A fitted model's guesses for known or invented materials (not first-principles results):

ML-r²SCAN+rVV10 gives the F-43m CdS(110)/Cmce LaOS(110) interface, fit 2 (remark: this method failed a lab check) a W_sep of 0.7 J/m2.